Estimates from a network trained on simulations for known or invented materials (not calculations).

Compound & Space group & System & Method & Remark & Result \\
\hline
Sr$_2$Ti$_3$O$_8$ & #12 & Pd substituting for Ti & ML-DD-RSH-CAM & further charges may be stable & transition level above valence band (+1/0) 1.68 eV \\
Fe$_3$Pt(211) surface & #223 & - & ML-r2SCAN meta-GGA & - & work function 4.33 eV \\
LaF$_3$ & #225 & - & ML-r2SCAN meta-GGA & - & formation energy -3.92 eV/atom \\
interface of Zn$_{0.5}$Mg$_{0.5}$Se with Ge, pseudomorphic on GaAs(001) & - & - & ML-HSE06 + SOC & this method failed a lab check & hole barrier from the first layer into the second -1.90 eV \\
V3Pd on InAs(001) & - & - & ML-r²SCAN with HSE06 band edges & this method failed a lab check & electron barrier -0.31 eV \\
shandite-type Co$_3$Sn$_2$S$_2$ & - & - & ML-r2SCAN meta-GGA & - & phonon-limited resistivity at 300 K 63 μΩ cm \\
amorphous boron oxynitride (BO$_{0.863}$N$_{0.425}$) & - & - & ML-r2SCAN meta-GGA & a learned potential made the glass & static dielectric constant 4.19 \\
GaPd2Te2 & P63/mmc & (0001) surface & ML-RPBE & - & adsorption energy of OH by RPBE 1.38 eV \\
Zr2Ta3TiOs6 & P-3 & - & ML-r2SCAN meta-GGA & - & estimated band gap 0.00 eV \\
LaBTe$_3$ & #33 & - & ML-HSE06 hybrid DFT & - & electronic permittivity 8.7 \\
LaBO$_3$ & #11 & Cl substituting for O & ML-DD-RSH-CAM & further charges may be stable & transition level above valence band (+1/0) 5.76 eV \\
amorphous Si19Ga14Se67 & - & - & ML-r²SCAN+D3 & a learned potential made the glass & formation energy -0.42 eV/atom \\
CaGa$_4$HgS$_8$ & #12 & - & ML-r²SCAN+rVV10 & - & estimated band gap 1.87 eV \\
largely disordered CrNi on amorphous ZrO2 with 7 O/nm² between them & - & - & ML-r2SCAN meta-GGA & a learned potential made the glass & unrelaxed work of separation 2.65 J/m² \\
C$_6$H$_4$ClIO$_2$S & #14 & - & ML-r²SCAN+rVV10 & - & shear modulus 5.4 GPa \\
amorphous Fe$_{0.4}$Ti$_{0.34}$B$_{0.26}$ & - & - & ML-r2SCAN meta-GGA & a learned potential made the glass & density 5.87 g/cm³ \\
PrAuTe$_2$ & #57 & - & ML-r²SCAN+rVV10 & - & formation energy -1.11 eV/atom \\
interface between AgMg(110) and SnO(001) & - & - & ML-r²SCAN+rVV10 with HSE06 band edges & - & electron barrier -0.36 eV \\
interface of Si$_{0.15625}$Ge$_{0.84375}$ with In$_{0.125}$Ga$_{0.875}$As, pseudomorphic on Si$_{0.53125}$Ge$_{0.46875}$(001) & - & - & ML-HSE06 + SOC & this method failed a lab check & electron barrier from the first layer into the second -0.17 eV \\
amorphous Se$_{0.61}$Si$_{0.26}$Ti$_{0.13}$ & - & - & ML-r2SCAN meta-GGA & a learned potential made the glass & static dielectric constant 7.9 \\
C$_9$H$_9$P$_5$O & #2 & - & ML-HSE06 hybrid DFT & - & estimated band gap 3.82 eV \\
Fd-3m PrPt2(110) on Pa-3 SrN2O6(111) & - & - & ML-r²SCAN+rVV10 & this method failed a lab check & work of separation 2.31 J/m² \\
interface of MgS$_{0.8125}$Se$_{0.1875}$ with GaAs$_{0.4375}$P$_{0.5625}$, pseudomorphic on GaAs(110) & - & - & ML-HSE06 + SOC & this method failed a lab check & hole barrier from the first layer into the second -2.16 eV \\
Ho$_2$Si$_3$Al & #166 & - & ML-r2SCAN meta-GGA & - & bulk modulus 93 GPa \\
PdBi$_2$/1L ZrSe$_3$ & - & - & ML-r²SCAN+rVV10 with HSE06 band edges & this method failed a lab check & electron barrier 0.41 eV \\
BiGaO$_3$ & #14 & - & ML-HSE06+D3 & - & estimated band gap 4.13 eV \\
amorphous Si83Ti9Hf8 oxide & - & - & ML-r²SCAN+rVV10 & a learned potential made the glass & Young's modulus 66 GPa \\
Ti$_{0.6}$Pr$_{0.4}$O$_{1.31}$N$_{0.33}$ gate dielectric on 1L MoS$_2$ & - & - & ML-r²SCAN with hybrid band edges & a learned potential made the glass; this method failed a lab check; 4f levels left out & electron barrier 1.99 eV \\
Ru(11$\bar{2}$0)/1L phosphorene & - & - & ML-r²SCAN+rVV10 with HSE06 band edges & this method failed a lab check & electron barrier 0.68 eV \\
Tl$_2$PbNpS$_4$ & #10 & - & ML-r²SCAN and r²SCAN+rVV10 & - & electronic permittivity 8.8 \\
amorphous SiO$_2$/HfO$_2$ gate stack with 50% Th–50% Ti oxide dipole layer & - & - & ML-r2SCAN meta-GGA & a learned potential made the glass; this method failed a lab check; the HfO2 is largely crystalline & threshold shift -0.218 V \\
Pd(111)/1L WSi$_2$N$_4$ & - & - & ML-r²SCAN+rVV10 with HSE06 band edges & this method failed a lab check & electron barrier 1.34 eV \\